amorphous Ni0.77Ba0.23 alloy was studied in ML-DFT-r2SCAN (remark: a learned potential made the glass), where its dens. equals 6.86 g/cm^3.

Within ML-r2SCAN+rVV10, a-S0.78Se0.22 (remark: a learned potential made the glass) is found to have a dens. of 2.51 g/cm^3.